# Output of a DFT surrogate for materials that may not exist

ML-r2SCAN gives Fr2MgH4 (I4/mmm) (temperature: 300) a lattice contribution to the thermal conductivity at 300 K (directional average, single isotope per element, r2SCAN + BTE) of 4 W/m·K.

ML-r2SCAN predicts that Zn$_{2}$AlPTe$_{2}$ (Cmc2$_{1}$) has a conduction-band effective mass of 0.4 m₀.